Crystal, Method, Remark, Contact angle [degrees]
Li(110) on a NaF(110) substrate, ML-r²SCAN+rVV10, this method failed a lab check, 66
CuAu(101) on a Pd₂Si(0001) substrate, ML-r²SCAN+rVV10, this method failed a lab check, 33